Machine-learning estimates, not calculations

- hafnium(IV) oxide (HfO2) [Pca21], Ni_i–Si_Hf pair: ML-predicted HSE06 hybrid DFT E_bind for neutral defects (positive = bound) 1.31 eV